Estimated by a model fitted to DFT

## gallium nitride GaN, (Li$_{\mathrm{Ga}}$–Cu$_{\mathrm{i}}$) defect complex
estimated HSE06 results
remark: shallow levels aren't counted
transition level below conduction band (+1/0): 2.59 eV

## baddeleyite-type HfO$_{2}$, (Al$_{\mathrm{Hf}}$–Mn$_{\mathrm{i}}$) defect complex
surrogate HSE06 results
binding energy (positive if they attract) (Al_Hf(-1) + Mn_i(+2) → Al_Hf–Mn_i(+1)): 1.64 eV

## SiC (P63mc), As migration by the interstitial mechanism, 4H, charge +2
ML-estimated HSE06 results
migration barrier: 2.18 eV

## Si, (C$_{\mathrm{Si}}$–Pd$_{\mathrm{Si}}$) defect complex
ML-HSE06 results
remark: shallow levels aren't counted
transition level above valence band (0/-1): 0.95 eV